Approximate values: calculated results with some random noise added.

What does approximate HSE06 with spin–orbit coupling give for the VBO (first layer relative to the second layer) of a Si1−xGex (x = 0.84375)/Si1−xGex (x = 0.5625) heterostructure on Ge(001)? about 0.1 eV.
If you need the VBO (first layer relative to the second layer) for a GaAs1−xSbx (x = 0.125)/AlxGa1−xAs (x = 0.375) heterostructure on Al0.375Ga0.625As(001), approximate HSE06 with spin–orbit coupling gives 0.4 eV.
The approximate HSE06 with spin–orbit coupling value of the VBO (first layer relative to the second layer) for InP/In0.375Al0.125Ga0.5As on InP(001) is -0.4 eV.
Method: approximate HSE06 with spin–orbit coupling; property: VBO (first layer relative to the second layer); structure: an AlP/AlxGa1−xP (x = 0.0625) heterostructure on AlP(001); value: -0.5 eV.
For GaAs0.4375Sb0.5625/Zn0.375Cd0.625Se on InP(110), the VBO (first layer relative to the second layer) expected from approximate HSE06 with spin–orbit coupling is 1.6 eV.
The entry for an InxAl1−xSb (x = 0.1875)/In0.875Al0.0625Ga0.0625As heterostructure on InAs(001) records the approximate HSE06 with spin–orbit coupling VBO (first layer relative to the second layer) as about 0.5 eV.
